Approximate values: calculated results with some random noise added.

Q: What is the approximate r2SCAN+rVV10 with HSE06 band edges n-type Schottky barrier for Fm-3m DyH2(111) on P63mc AlN(10-10) (remark: this method failed a lab check: a barrier's change between two metals on one substrate; 4f levels left out)? A: about 1.8 eV.
Approximate r2SCAN with HSE06 band edges | a PdSn3/AlGaAs2(001) stack (remark: this method failed its lab check) | n-type Schottky barrier | 1.0 eV
Note on the thallium(0001)/scandium chloride (0001) interface (remark: this method failed a lab check: a barrier's change between two metals on one substrate): n-type Schottky barrier with approximate r2SCAN+rVV10 with HSE06 band edges is 0.71 eV.
Our approximate r2SCAN+rVV10 with HSE06 band edges estimate of the n-type Schottky barrier for the interface between iridium(111) and indium oxide (110) (bixbyite type) is 0.20 eV.
Turning to a pentatitanium trisilicide/silicon(110) stack, with segregated Zr (remark: this method failed its lab check), the approximate r2SCAN with HSE06 band edges n-type Schottky barrier amounts to 0.01 eV.
With approximate r2SCAN+rVV10 with HSE06 band edges, the n-type Schottky barrier for the HfRu(110)/boron subarsenide (10-11) interface (remark: this method failed a lab check: a barrier's change between two metals on one substrate) is about 1.2 eV.
According to approximate r2SCAN with HSE06 band edges, the n-type Schottky barrier for a CuAl/InGaAs2(110) stack (remark: this method failed its lab check) equals about 0.02 eV.
As for a europium/aluminum nitride (0001) stack (remark: this method failed its lab check), the n-type Schottky barrier with approximate r2SCAN with HSE06 band edges comes out at 1.4 eV.
Estimated n-type Schottky barrier for monolayer InSe on CuZn(110) (remark: this method failed a lab check: a barrier's change between two contacts, against spectra) (approximate r2SCAN+rVV10 with HSE06 band edges): about 0.7 eV.
For a system consisting of Im-3m W(100) on P2/c InTaO4(010) (remark: this method failed a lab check: a barrier's change between two metals on one substrate), the approximate r2SCAN+rVV10 with HSE06 band edges n-type Schottky barrier is about 0.7 eV.
